Surrogate-model predictions

film of L12 ThRh3 (100) on orthorhombic Nb5B6 (010) by ML-predicted r2SCAN+rVV10 -> interface separation energy 5.86 J/m2
film of cubic HoTe (100) on orthorhombic PtSi (100) by ML-predicted r2SCAN+rVV10 -> interface separation energy 1.85 J/m2